Machine-learning estimates, not calculations

{"formula": "P6₃/mmc Lu(101̄0) grown on Fm3̄m CaS(100)", "xc": "ML-predicted r²SCAN+rVV10", "remark": "this method failed a lab check: work of separation", "work of separation [J/m²]": 1.01}
{"formula": "Fm3̄m Rb₂S(110) grown on Pm3̄m KMgF₃(110)", "xc": "ML-predicted r²SCAN+rVV10", "work of separation [J/m²]": 0.6}
{"formula": "Pb(111) on LaGaO3(010) (orthorhombic perovskite structure)", "xc": "ML-predicted r²SCAN+rVV10", "remark": "this method failed a lab check: a work of adhesion's change between two substrates", "work of separation [J/m²]": 1.25}
{"formula": "Pmmn Cu₃Al(100) grown on I4₁/amd ZrSiO₄(110)", "xc": "ML-predicted r²SCAN+rVV10", "remark": "this method failed a lab check: work of separation", "work of separation [J/m²]": 0.93}